Cu₂GeTe₃ (121) (Imm2)/Ba₂OTe (001) (P4/nmm) by ML-r2SCAN+rVV10 with HSE06 band edges (remark: this method failed a lab check) => electron barrier 1.42 eV
Er₃I₇Se [P3m1, No. 156] by ML-r2SCAN+rVV10 => electron effective mass 0.89 m_e
Ca₅ScZn₆ [Immm, No. 71] by ML-r2SCAN => plasma frequency 4.51 eV
Pt₃Sn (111)/rutile-structured IrO₂ (101) stack by ML-r2SCAN+rVV10 (remark: this method failed a lab check) => work of separation 2.14 J/m²
AlSb/Ga₀.₇₅Al₀.₂₅As, coherently strained to (001)-oriented InAs by ML-HSE06+SOC (remark: this method failed a lab check) => electron barrier from the first layer into the second -0.91 eV
Bi₃MnSe₆ [P2₁/m, No. 11] by ML-r2SCAN+rVV10 => plasma frequency 0.95 eV
BeO₅Si₂ [P2, No. 3] by ML-r2SCAN => predicted band gap 6.35 eV
Sc₂Se₃ (001) (Fddd)/Ag₂BaS₂ (0001) (P-3m1) by ML-r2SCAN+rVV10 with HSE06 band edges => valence offset (film less substrate) 0.52 eV